Machine-learning estimates, not calculations

Within ML-predicted HSE06, a nearest-neighbor pair of a nitrogen interstitial and aluminum substituting for hafnium in monoclinic HfO2 is found to have a binding energy (Fermi level at mid-gap) of 0.77 eV.